# Properties predicted by machine learning for possibly hypothetical materials

* WMn3N4 [No. 121]: ML-r2SCAN meta-GGA average linear thermal expansivity at T = 300 K 4 10⁻⁶/K
* AlPd [No. 221]: ML-r2SCAN meta-GGA average linear thermal expansivity at T = 300 K 13 10⁻⁶/K
* NbTeSeBr2 [No. 2]: ML-r²SCAN+rVV10, quasi-harmonic to first order mean linear thermal expansion coefficient at 300 K from r2SCAN 16 10⁻⁶/K
* Ni6CuSr4S11 [No. 65]: ML-r²SCAN, quasi-harmonic to first order mean linear thermal expansion coefficient at 300 K from r2SCAN 13 10⁻⁶/K
* Mn(O2)2 [Pbam]: ML-r2SCAN meta-GGA average linear thermal expansivity at T = 300 K 19 10⁻⁶/K
* Th5N6 [No. 63]: ML-r²SCAN, quasi-harmonic to first order mean linear thermal expansion coefficient at 300 K from r2SCAN 8 10⁻⁶/K
* Ni5In8O20 [No. 12]: ML-r²SCAN, quasi-harmonic to first order mean linear thermal expansion coefficient at 300 K from r2SCAN 7 10⁻⁶/K
* Ni4Mn [No. 166]: ML-r2SCAN meta-GGA average linear thermal expansivity at T = 300 K 12 10⁻⁶/K
* TaZnN2 [No. 9]: ML-r2SCAN meta-GGA average linear thermal expansivity at T = 300 K 5 10⁻⁶/K
* AlNiAsS [No. 160]: ML-r²SCAN, quasi-harmonic to first order mean linear thermal expansion coefficient at 300 K from r2SCAN 6 10⁻⁶/K
* Ga6Co5Fe [No. 71]: ML-r²SCAN, quasi-harmonic to first order mean linear thermal expansion coefficient at 300 K from r2SCAN 12 10⁻⁶/K
* PdSc3 [No. 223]: ML-r2SCAN meta-GGA average linear thermal expansivity at T = 300 K 11 10⁻⁶/K
* Ni3Ca [P4/nmm]: ML-r²SCAN, quasi-harmonic to first order mean linear thermal expansion coefficient at 300 K from r2SCAN 14 10⁻⁶/K
* Rh2Sm5Sb [No. 140]: ML-r²SCAN, quasi-harmonic to first order mean linear thermal expansion coefficient at 300 K from r2SCAN 14 10⁻⁶/K
* RhTa5 [No. 12]: ML-r²SCAN, quasi-harmonic to first order mean linear thermal expansion coefficient at 300 K from r2SCAN 6 10⁻⁶/K
* RuSi (ruthenium monosilicide) [No. 198]: ML-r²SCAN, quasi-harmonic to first order mean linear thermal expansion coefficient at 300 K from r2SCAN 6 10⁻⁶/K
* Cr2VC2 [No. 63]: ML-r2SCAN meta-GGA average linear thermal expansivity at T = 300 K 6 10⁻⁶/K
* NbSc3As4 [No. 194]: ML-r²SCAN+rVV10 average linear thermal expansivity at T = 300 K 9 10⁻⁶/K
* Ir3Pa [No. 221]: ML-r2SCAN meta-GGA average linear thermal expansivity at T = 300 K 7 10⁻⁶/K
* Ni2As [No. 225]: ML-r2SCAN meta-GGA average linear thermal expansivity at T = 300 K 14 10⁻⁶/K
* ordered Mg0.5Zn0.5Al2S4 [No. 216]: ML-r²SCAN+rVV10, quasi-harmonic to first order mean linear thermal expansion coefficient at 300 K from r2SCAN 8 10⁻⁶/K
* Eu3AsTe4 [No. 121]: ML-r2SCAN meta-GGA average linear thermal expansivity at T = 300 K 17 10⁻⁶/K
* Zr8SnSi7 [P-1]: ML-r²SCAN, quasi-harmonic to first order mean linear thermal expansion coefficient at 300 K from r2SCAN 8 10⁻⁶/K
* Cs9Ti4Sb3WO23 [No. 62]: ML-r2SCAN meta-GGA average linear thermal expansivity at T = 300 K 15 10⁻⁶/K
* TiSrTeO5 [No. 123]: ML-r2SCAN meta-GGA average linear thermal expansivity at T = 300 K 11 10⁻⁶/K
* Ag3Rh3Si2 [No. 15]: ML-r²SCAN, quasi-harmonic to first order mean linear thermal expansion coefficient at 300 K from r2SCAN 13 10⁻⁶/K
* TaRuIrGa [I-4m2]: ML-r2SCAN meta-GGA average linear thermal expansivity at T = 300 K 7 10⁻⁶/K
* Na2KB3C3 [No. 187]: ML-r²SCAN, quasi-harmonic to first order mean linear thermal expansion coefficient at 300 K from r2SCAN 11 10⁻⁶/K
* Co5Zr2Ge7 [No. 166]: ML-r2SCAN meta-GGA average linear thermal expansivity at T = 300 K 11 10⁻⁶/K
* Cu2Y6N [No. 162]: ML-r2SCAN meta-GGA average linear thermal expansivity at T = 300 K 11 10⁻⁶/K
* KSc3Te4 [R-3m]: ML-r²SCAN, quasi-harmonic to first order mean linear thermal expansion coefficient at 300 K from r2SCAN 17 10⁻⁶/K
* RhMoAs [No. 62]: ML-r²SCAN, quasi-harmonic to first order mean linear thermal expansion coefficient at 300 K from r2SCAN 8 10⁻⁶/K